Mn₂Ni₂BC₃ (Fmmm), (001) surface by ML-DFT-r2SCAN → surface energy σ 1.6 J/m²